Surrogate-model predictions

- ScPt(110) [Pm-3m]/Ti5Si4(101) [P41212]: ML-predicted r2SCAN+rVV10 work of separation 2.97 J/m²